# Surrogate-model predictions for real and hypothetical materials (not first-principles results)

Q: What does ML-r2SCAN give for GeSiS3 (space group P21/c)?
A: The shear modulus G is 10.9 GPa.

Task: estimate the ML-r2SCAN result for U3MnCo2Si3MoRh3 (space group P-6).
Answer: shear modulus G 70 GPa

Task: estimate the ML-r2SCAN result for RbPtNpS$_{3}$ (space group Cmcm).
Answer: shear modulus G 20.3 GPa

Task: estimate the ML-r2SCAN+rVV10 result for CdMoTe$_{2}$ (space group R$\bar{3}$m).
Answer: shear modulus G 22.4 GPa